Within ML-r2SCAN+U, spinel FeSc$_{2}$S$_{4}$ (remark: without LO-TO splitting) is found to have a maximum zone-center phonon frequency (no LO-TO splitting) of 364 1/cm.